Wherever a method is named below, the value is a machine-learned estimate of what it would give, not a calculation or measurement. Some random noise has been added.

If you need the binding energy (positive if they attract) (between neutral defects) for the aluminum-gallium pair (Al_i–Ga_Sr) in tetragonal STO (#140), surrogate hybrid DFT (HSE06) gives about 4.0 eV.
The table lists the surrogate hybrid DFT (HSE06) pairing energy (neutral defects, positive = bound) for an O vacancy next to an interstitial vanadium atom in alpha-Al2O3 (R-3c) as about 3.8 eV.
If you need the binding energy of the complex (positive if bound) for neutral pair from neutral constituents for the Te-Ta pair (Te_O–Ta_i) in hexagonal lanthanum oxide (P-3m1, No. 164), surrogate hybrid DFT (HSE06) gives 0.2 eV.
Next is a vacancy of Hf next to P on Si's site in HfSiO4 (I41/amd), where surrogate hybrid DFT (HSE06) puts the binding energy (neutral defects, energy cost of separating the pair) at 5.7 eV.
Modelling a carbon–hafnium defect pair (C_O–Hf_i) in monoclinic ZrO2 with surrogate hybrid DFT (HSE06), one finds that the association energy (energy cost of separating the pair) for neutral defects is about 5.6 eV.
In surrogate hybrid DFT (HSE06), the pairing energy for neutral defects (positive means attraction) associated with a complex of a chromium-on-cadmium substitution and a cadmium monovacancy in zinc-blende CdTe (F-43m) is about 1.4 eV.
The surrogate hybrid DFT (HSE06) prediction for the complex binding energy (neutral pair from neutral constituents, positive means attraction) of Al on In's site next to W on In's site in bixbyite In2O3 (Ia-3) is -0.16 eV.
Going by surrogate hybrid DFT (HSE06), the binding energy E<sub>b</sub> (neutral pair from neutral constituents, energy released on pairing) for a pair made of La replacing Si and a S interstitial defect (La<sub>Si</sub>–S<sub>i</sub>) in zircon-type ZrSiO<sub>4</sub> should be 3.3 eV.
Going by surrogate hybrid DFT (HSE06), the binding energy E_b (neutral pair from neutral constituents, energy cost of separating the pair) for Sb on O's site next to Sc on Be's site in wurtzite BeO (P63mc) should be 3.4 eV.
The table lists the surrogate hybrid DFT (HSE06) binding energy (energy cost of separating the pair) for neutral pair from neutral constituents for the (Mn_i + V_Sr) complex in tetragonal strontium titanium oxide (I4/mcm, no. 140) as 5.6 eV.
With exchange and correlation described by surrogate hybrid DFT (HSE06), the Eb (neutral pair from neutral constituents, > 0 is attractive) for the hafnium-cadmium pair (HfSi–CdN) in N2 O1 Si2 (No. 36) is 1.5 eV.
The surrogate hybrid DFT (HSE06) pairing energy (positive = bound) for neutral pair from neutral constituents for a pair made of a bromine dopant on an oxygen site and a niobium dopant on an aluminum site (BrO–NbAl) in corundum (Al$_{2}$O$_{3}$) is -0.56 eV.
For a S–Be defect pair (S$_{\mathrm{i}}$–Be$_{\mathrm{Ga}}$) in gallium arsenide, we find the surrogate hybrid DFT (HSE06) binding energy (positive if they attract) (between neutral defects) to be 0.50 eV.
The binding energy (positive if they attract) (between neutral defects) obtained with surrogate hybrid DFT (HSE06) for the complex formed by arsenic on the yttrium site and magnesium on the yttrium site in cubic Y2O3 is 4.3 eV.
Within the surrogate hybrid DFT (HSE06) approximation, the E_b (neutral pair from neutral constituents, positive = bound) for Ga on Si's site next to interstitial B in 4H-SiC (P63mc) takes the value 3.15 eV.
For a Pt dopant on a Zr site neighboring Zn at an interstitial site (Pt_{Zr}–Zn_{i}) in ZrSiO4 (No. 141), we find the surrogate hybrid DFT (HSE06) binding energy (positive if they attract) (between neutral defects) to be about 6.43 eV.
Our surrogate hybrid DFT (HSE06) estimate of the binding energy of the complex (neutral pair from neutral constituents, energy cost of separating the pair) for F on N's site next to Ta on B's site in BN (F-43m) is 0.2 eV.
